Estimates from a network trained on simulations for possibly hypothetical materials:

Task: estimate the ML-r2SCAN+rVV10 shifted to the HSE06 gap result for Fr2TcOsCl6F7 (C2/m).
Answer: onset of direct absorption at 10 per μm 2.95 eV

Task: estimate the ML-r2SCAN+U shifted to the HSE06 gap result for Y2MnO4 (P-3m1).
Answer: onset of direct absorption at 10 per μm 5.19 eV